Values estimated by a neural network for known or invented materials

We ran an ML model of the study of adsorption in HSE06 (starting from r2SCAN's structures) on the (201) facet of FeKP (P4/nmm, #129) and found that its energy of adsorption of H<sub>2</sub>O from the Heyd–Scuseria–Ernzerhof (HSE06) functional is -0.53 eV.
We ran ML-DFT (r2SCAN) on CuMoMg<sub>14</sub> (P-6m2, #187) and found that its estimated energy band gap is 0.00 eV.
We ran ML-r2SCAN+rVV10 on amorphous Ge<sub>32</sub>As<sub>15</sub>Te<sub>46</sub>Se<sub>7</sub> (remark: a learned potential made the glass) and found that its Young's modulus is 23.4 GPa.
We ran ML-r2SCAN+rVV10 with HSE06 band edges on I4<sub>1</sub>md NbP(103)/Pnma Sb<sub>2</sub>Se<sub>3</sub>(101) (remark: this method failed a lab check) and found that its φ<sub>Bn</sub> is 0.48 eV.
We ran ML-hybrid DFT (HSE06) on RbH<sub>3</sub>Cl<sub>4</sub> (R-3c, #167) and found that its estimated energy band gap is 7.06 eV.
When the P4/nmm AgLaOS(001)/R-3m NaN<sub>3</sub>(01-12) heterojunction is calculated with ML-r2SCAN+rVV10 with HSE06 band edges, the valence band lineup (AgLaOS measured from NaN<sub>3</sub>) is 1.86 eV.
When Fm-3m InTe(100)/F-43m BeTe(110) is calculated with ML-r2SCAN+rVV10 with HSE06 band edges (remark: this method failed a lab check), the φ<sub>Bn</sub> is 1.57 eV.
We ran an ML model of a dielectric-dependent hybrid + SOC on the BaSnO<sub>3</sub>/Ba<sub>0.5</sub>Sr<sub>0.5</sub>Zr<sub>0.75</sub>Sn<sub>0.25</sub>O<sub>3</sub> heterojunction on LaScO<sub>3</sub>(001) (remark: this method failed a lab check) and found that its conduction band lineup (Ba<sub>0.5</sub>Sr<sub>0.5</sub>Zr<sub>0.75</sub>Sn<sub>0.25</sub>O<sub>3</sub> measured from BaSnO<sub>3</sub>) is 2.77 eV.
We ran ML-DFT (r2SCAN) on TiAlGd<sub>2</sub>CaNaO<sub>8</sub> (P-1, #2) and found that its estimated energy band gap is 3.39 eV.
We ran ML-DFT (r2SCAN) on O dissolved in Au at 500 K and found that its segregation free energy at grain boundaries (ΔF<sub>seg</sub>) is -0.39 eV.
When amorphous 93SiO<sub>2</sub>–7In<sub>2</sub>O<sub>3</sub> (mol%) is calculated with ML-r2SCAN+rVV10 (remark: a learned potential made the glass), the formation energy per atom is -2.80 eV/atom.
We ran ML-r2SCAN+rVV10 on Pnma Cd<sub>2</sub>GeAs<sub>4</sub>(001) with a R3m InSe(0001) overlayer (remark: this method failed a lab check) and found that its W<sub>sep</sub> is 0.25 J/m^2.
We ran ML-hybrid DFT (HSE06) on the (10-2) facet of RaH<sub>2</sub>SiP<sub>4</sub>O<sub>14</sub> (P-1, #2) (from the bulk band edges) and found that its VBM depth below vacuum is 9.13 eV.
When Ti2CoN (P63/mmc) is calculated with ML-DFT (r2SCAN), the electrical resistivity at 300 K is 61 μΩ·cm.
When the (111) facet of Mo<sub>3</sub>Cr<sub>6</sub>TiHf<sub>2</sub> (Fm-3m, #225) is calculated with ML-DFT (r2SCAN), the electron work function is 3.62 eV.
When the (0001) surface of Na3NdSe3 (R-3) is calculated with ML-DFT (r2SCAN) (remark: 4f levels left out), the VBM depth below vacuum is 4.08 eV.
When MgSeO<sub>4</sub> (P2<sub>1</sub>/c, #14) is calculated with ML-HSE06+D3, the estimated energy band gap is 5.54 eV.
When P-3m1 Ta2C(10-10) on Fm-3m Li2Se(111) is calculated with ML-r2SCAN+rVV10 with HSE06 band edges (remark: this method failed a lab check), the φ<sub>Bn</sub> is 0.73 eV.
When monolayer SnSe<sub>2</sub> on a CuZn(110) electrode is calculated with ML-r2SCAN+rVV10 with HSE06 band edges (remark: this method failed a lab check), the φ<sub>Bn</sub> is 0.28 eV.
We ran ML-r2SCAN+rVV10 on Fm-3m Li2Te(111) on Fm-3m LiI(100) (remark: this method failed a lab check) and found that its W<sub>sep</sub> is 0.32 J/m^2.
We ran ML-DFT (r2SCAN) on a neutral O monovacancy (V_O) in monoclinic bismuth aluminum oxide Bi3AlO6 (Cc) (O-rich) and found that its E<sub>f</sub> is 3.41 eV.
We ran ML-r2SCAN+rVV10 with HSE06 band edges on the GeO<sub>2</sub>(100) (rutile type)/Ag(001) interface and found that its φ<sub>Bn</sub> is -0.33 eV.
We ran ML-r2SCAN+rVV10 on amorphous 58.5SnO<sub>2</sub>–24.5ZrO<sub>2</sub>–6.4Nb<sub>2</sub>O<sub>5</sub>–10.6ZnO (mol%) (remark: a learned potential made the glass) and found that its formation energy per atom is -2.34 eV/atom.
We ran ML-DFT (r2SCAN) on the (010) surface of LaTcO4Cl (C2/m) and found that its VBM depth below vacuum is 5.42 eV.
When amorphous 41.8Ta<sub>2</sub>O<sub>5</sub>–35.5HfO<sub>2</sub>–22.7BaO (mol%) is calculated with ML-DFT (r2SCAN) (remark: a learned potential made the glass), the static relative permittivity ε<sub>r</sub> is 17.2.
We ran ML-r2SCAN+rVV10 on C<sub>8</sub>H<sub>8</sub>Cl<sub>2</sub>CoGe<sub>4</sub> (C2/c, #15) and found that its compression modulus is 17.1 GPa.
We ran ML-r2SCANh on Li5Nb5MoO18 (P1) and found that its low-frequency dielectric constant is 29.8.
When Hf<sub>2</sub>CrH<sub>20</sub>C<sub>10</sub>O<sub>2</sub> (P-1, #2) is calculated with ML-r2SCAN+rVV10, the ΔH<sub>f</sub> is -0.36 eV/atom.
When SnBa<sub>3</sub>Ge<sub>2</sub>As<sub>6</sub> (C2/c, #15) is calculated with ML-hybrid DFT (HSE06), the estimated energy band gap is 0.93 eV.
We ran ML-DFT-PBEsol on the (101) facet of ZnVTi<sub>2</sub>Sc<sub>2</sub> (P4/mmm, #123) and found that its surface energy per unit area is 1.68 J/m^2.
We ran ML-DFT (r2SCAN) on the (113) facet of ZnBa<sub>2</sub>Si (Amm2, #38) and found that its surface energy per unit area is 0.50 J/m^2.
We ran ML-r2SCAN, quasi-harmonic to first order on Ca<sub>2</sub>SiO<sub>4</sub> (R-3, #148) and found that its r2SCAN-calculated average linear thermal expansivity at T = 300 K is 3.4 10⁻⁶/K.